Output of a DFT surrogate for known or invented materials (not first-principles results)

Q: What does ML-r2SCAN+rVV10 with HSE06 band edges give for a monoclinic Pt6Si5(001) contact on orthorhombic AlInN2(100) [wurtzite (11-20)] (remark: this method failed a lab check)?
A: The n-type SBH is 0.51 eV.

Task: estimate the ML-r2SCAN+rVV10 with HSE06 band edges result for a fcc Cu(100) contact on stannite Cu2CdSnTe4(001) (remark: this method failed a lab check).
Answer: n-type SBH 0.15 eV

Task: estimate the ML-r2SCAN+rVV10 with HSE06 band edges result for Fm-3m Cu(100) on P-31m CdAs2O6(10-12) (remark: this method failed a lab check).
Answer: n-type SBH 0.60 eV

Q: What does ML-r2SCAN+rVV10 with HSE06 band edges give for a pyrite-type CuS2(110) contact on cubic AlAs(110) (remark: this method failed a lab check)?
A: The n-type SBH is 1.14 eV.

Q: What does ML-r2SCAN+rVV10 with HSE06 band edges give for P6/mmm MgB2(10-11) on R-3 Y6WO12(10-11) (remark: this method failed a lab check)?
A: The n-type SBH is 0.37 eV.

Task: estimate the ML-r2SCAN+rVV10 with HSE06 band edges result for a marcasite-type CuSe2(010) contact on monoclinic InTaO4(110) (remark: this method failed a lab check).
Answer: n-type SBH 2.83 eV

Q: What does ML-r2SCAN+rVV10 with HSE06 band edges give for Fd-3m LuIr2(111) on P63/mmc BaNiO3(11-20) (remark: this method failed a lab check)?
A: The n-type SBH is 0.51 eV.

Task: estimate the ML-r2SCAN+rVV10 with HSE06 band edges result for a tetragonal Ta2B(001) contact on monoclinic SrSiO3(10-1) (remark: this method failed a lab check).
Answer: n-type SBH 1.61 eV